monoclinic Mg2GaAlO5 (P2/m, no. 10); ML-r2SCAN+rVV10; formation enthalpy -2.88 eV per atom